These calculated values have been blurred a little, so none is exact

approximate HSE06 run on beta-Si3N4 (P63/m), O_N-V_Si pair (remark: the host may rearrange around O_N–v_Si(0); O_N–v_Si can rearrange into a lower defect; v_Si can rearrange into a lower defect) finished: energy lowering upon pairing, O_N(+1) + v_Si(-1) → O_N–v_Si(0) = 2.71 eV
approximate HSE06 run on θ-Al2O3 (C2/m), Ga_Al substitutional defect adjacent to the F_O substitutional defect finished: pair binding energy at total charge -1 = 1.6 eV
approximate HSE06 run on silicon, nearest-neighbor pair of interstitial silicon and a bismuth atom occupying a silicon site finished: binding energy (attraction positive) for Bi_Si(+1) + Si_i(0) → Bi_Si–Si_i(+1) = -0.29 eV
approximate HSE06 run on polar orthorhombic HfO2, C on O's site next to Si on Hf's site (remark: the host may rearrange around C_O–Si_Hf(+6); C_O–Si_Hf(+6) may not be converged; the host may rearrange around C_O(+6); C_O(+6) may not be converged) finished: binding energy for C_O(+6) + Si_Hf(0) → C_O–Si_Hf(+6) = 2.55 eV
approximate HSE06 run on SiGe, ordered as zinc blende (the real alloy is random), interstitial H next to interstitial O finished: binding energy with pair and constituents neutral = 1.44 eV
approximate HSE06 run on bixbyite In2O3, Ti at an In site paired with a vacant O site finished: binding energy (positive if they attract) (Ti_In(+1) + v_O(+1) + e⁻ → Ti_In–v_O(+1)) = -0.23 eV
approximate HSE06 run on α-quartz SiO2, Al on Si's site next to interstitial H finished: energy lowering upon pairing, Al_Si(-1) + H_i(+1) → Al_Si–H_i(0) = 1.83 eV
approximate HSE06 run on monoclinic ZrO2, Ga substituting for Zr paired with a La atom occupying a Zr site (remark: the host may rearrange around Ga_Zr–La_Zr(+1); a lower state of Ga_Zr–La_Zr(+1) may be missing; the host may rearrange around Ga_Zr(+2); the host may rearrange around La_Zr(+2)) finished: binding energy (positive if they attract) (Fermi level at the host's own trapped hole's level) = 1.37 eV
approximate HSE06 run on 4H-SiC, P_C-P_Si pair finished: binding energy (positive if they attract) (between neutral defects) = 0.85 eV
approximate HSE06 run on diamond (C), complex of an arsenic atom occupying a carbon site and substitutional germanium on the carbon sublattice (remark: As_C–Ge_C(-1) has rearranged away from the named sites; the host may rearrange around As_C–Ge_C(-1)) finished: binding energy (positive if they attract) (As_C(0) + Ge_C(0) + e⁻ → As_C–Ge_C(-1)) = -0.33 eV
approximate HSE06 run on HfSiO4 (I41/amd), O vacancy paired with interstitial H (remark: the atom fills the vacancy) finished: defect-pair binding energy for v_O(0) + H_i(+1) → v_O–H_i(+1) = 1.86 eV
approximate HSE06 run on wurtzite GaN, Be in place of one Ga atom paired with F in place of one N atom finished: binding energy (positive if they attract) (Fermi level at mid-gap) = 1.96 eV